These calculated values have been blurred a little, so none is exact.

Our approximate r2SCAN+rVV10 estimate of the ideal work of separation (W_sep) for Pnma Cr3C(001) on Pbcn W2C(111) is about 5.54 J m⁻².
Approximate r2SCAN | Sb_As at the Al0.5Ga0.5As/GaAs(001) interface (1.56×10¹⁴ cm⁻²) | change in the band discontinuities ΔEv and ΔEc (Al0.5Ga0.5As minus GaAs) | about 0.0 eV
The ΔE_seg per defect for a (10-11) grain boundary in Ru with interstitial O at site 3, according to approximate r2SCAN (Ansatz, on a learned potential's structure, cutoff ev: 650, mesh ang: 32), is -0.69 eV.
Approximate r2SCAN | Si in place of Al, Ga or In at the interface of In0.5Al0.5As on In0.5Ga0.5As(001) (0.72×10¹⁴ per cm²) | interface segregation energy with respect to a bulk-like site in In0.5Ga0.5As | 0.01 eV
For La on Zr's site next to Sc on Zr's site in monoclinic ZrO2 (P21/c), approximate HSE06 gives the binding energy of the complex for (La_Zr-Sc_Zr)^{2-} formed from La_Zr^{-} + Sc_Zr^{-} (positive if bound) as about 0.2 eV.
For reference, the approximate r2SCAN ε(+/-) − Ev for interstitial H in ZrSiO4 (I41/amd) is 4.31 eV.
If you need the binding energy of the complex for neutral pair from neutral constituents (positive if bound) for Si_Ga–Zn_Ga in CuAu-I ordered In0.5Ga0.5As (No. 115, ordered alloy structure), approximate HSE06 gives 1.0 eV.
Result for a largely disordered PtY electrode on ZrO2, with 4.5 O/nm² at the interface (remark: a learned potential made the glass), approximate r2SCAN level, W_sep (unrelaxed): about 4.04 J m⁻².
